Formula & Functional & Interface energy [J/m²] \\
\hline
Hf$_3$Ge$_2$/GaN(10-10) interface & ML-r2SCAN meta-GGA & 0.41 \\
ErZn$_{12}$/ZnTe(001) interface & ML-r2SCAN meta-GGA & 0.68 \\
RhBi2 on Si(111), with segregated Al & ML-r2SCAN meta-GGA & 0.10 \\
AuPb$_2$/O-terminated diamond(110) interface & ML-r2SCAN meta-GGA & 1.84 \\